# ML estimates

Ga₂PRuSe₄ in Pnma, orthorhombic / ML-r²SCAN / refractive index (RI): 3.19
AuIrTi₆ in Pm3̄, cubic / ML-r²SCAN (remark: probably metallic, and in good metals electrons carry most of the heat) / κ_min: 0.93 W/m·K
KTlHgSnTe4 in Cc / ML-r²SCAN+rVV10 shifted to the HSE06 gap / zero-frequency electronic birefringence Δn(0): 0.248
VRb₄P₃O₁₂ in I4₁/a, tetragonal / ML-r²SCAN shifted to the HSE06 gap / ideal solar cell efficiency for a 0.5 μm thick absorber with direct absorption only: 0.2 %
Bi₂Nd₄O₉ in P1, triclinic / ML-r²SCANh, of the electrons alone, at long wavelengths / refractive index (RI): 2.02
MnLi₂O₂F in P1̄, triclinic / ML-r²SCAN+U / energy separation to the next valence band of the same spin: 0.317 eV
Y3Ni9Sn3Sc2 in P4/mmm / ML-r²SCAN / Fermi-level density of states: 0.611 per eV per atom
ordered Ga₀.₂In₀.₈As in I4̄m2, tetragonal / ML-r²SCAN+rVV10 / elastic modulus (E): 79 GPa
Nb (110) in contact with andalusite-structured Al₂SiO₅ (001) / ML-r²SCAN+rVV10 (remark: this method failed a lab check) / W_adh (upper limit 2 × metal surface energy): 1.53 J/m^2
Mg₃TeSe₂ in Cc, monoclinic / ML-r²SCAN / max. piezo charge constant d (shear mode): 8.5 pC/N
Zn₂NiSc in I4/mmm, tetragonal / ML-r²SCAN / ε_2^inter(1.5 eV): 21.1
TcTl₆F₁₂ in R3̄, rhombohedral / ML-r²SCAN / vibrational contribution to the free energy at 298 K: -38 meV atom⁻¹
V₄B₂SbS in P6̄m2, hexagonal / ML-r²SCAN / largest sphere-integrated spin magnetisation: 0.58 Bohr magnetons
Mo₅Al₂O₁₅ in P6₃cm, hexagonal / ML-r²SCAN shifted to the HSE06 gap / zero-frequency electronic birefringence Δn(0): 0.139
Ni2Pd13 in P-1 / ML-r²SCAN / Debye-averaged speed of sound: 2.51 km s⁻¹
Cs₂CI in I4̄2d, tetragonal / ML-r²SCAN shifted to the HSE06 gap / ideal solar cell efficiency for a 0.5 μm thick absorber with direct absorption only: 0.1 %
HfAl₄O₈ in C2/m, monoclinic, neutral Hf vacancy, Hf-rich / ML-r²SCAN / unrelaxed formation energy E_f: 18.6 eV
Mg₂YbB₂O₆Cl in C2/c, monoclinic, at 300 K / ML-r²SCAN / median τ of heat-carrying phonons: 5.3 ps
Ga₂ZnPt₄Y in P4/mmm, tetragonal / ML-r²SCAN / absorptive part ε_2 of the complex permittivity for 633 nm light: 17.0
Sn₂GaZn in P4/mmm, tetragonal / ML-r²SCAN / opaque-surface solar absorptance α_sol: 10.2 %
PdSn4 on Ge(110) / ML-r²SCAN with HSE06 band edges (remark: this method failed a lab check) / hole injection barrier: -0.04 eV
Ga₃Ti₄Sc₂C₃ in C2/c, monoclinic / ML-r²SCAN / resistivity–mean free path product along the best axis: 16.4 ×10⁻¹⁶ Ω m²
GaAsF₆ in R3̄, rhombohedral / ML-r²SCAN+U / c-axis hole effective mass: 1.96 m₀
FeS₂F₆ in P1̄, triclinic / ML-r²SCAN+U+rVV10 and HSE06 / position of the strongest infrared absorption band: 607 cm^-1
Zn₂Ti₃O in P4₁32, cubic, neutral O vacancy / ML-r²SCAN / change in net magnetic moment per vacancy: 0.002 Bohr magnetons
MnTi₇Ba₇As₇O₄₄ in P2₁/c, monoclinic / ML-r²SCAN / C44: 44.4 GPa
GaY₅P₄ in I4/mmm, tetragonal / ML-r²SCAN / R at the reflectance dip: 31.6 %
GaIn₂Ru₂ in P4/mbm, tetragonal / ML-r²SCAN / reflectivity at 650 nm: 46.3 %
In₃AlTi₈Zr₄P₂C₆ in P6̄m2, hexagonal / ML-r²SCAN / resistivity–mean free path product along the best axis: 18.5 ×10⁻¹⁶ Ω m²
Ta6Ir7Ga16 in Fm-3m / ML-r²SCAN / J_s: 0.029 T
Cs3WF8 in I-42m / ML-r²SCAN+U / predicted change in the smallest direct energy gap per unit volumetric strain: -0.51 eV
Ta₅Si in Cmmm, orthorhombic / ML-r²SCAN / reflectivity at 550 nm: 56.1 %